Estimates, from a fitted model

Table. ML-estimated electrical resistivity [μΩ cm].
Ir4Ga13Ca3 = 64
Ni9YH4 = 35
Ti2PrSi2 = 69
Sn4Zr2Sr = 100
Sc2S = 80
SnPr2Ge2 = 100
HfZrTaNbNiC5 = 90
IrBaO2 = 140
CoC (cobalt monocarbide) = 90
Ni2BaSb2 = 54
Sn2VAs2 = 160
Ru2Ti4O = 150
Pd9Cd3Ca2As7 = 41
HfW = 25
Hg5Al2 = 37
MoFe4 = 90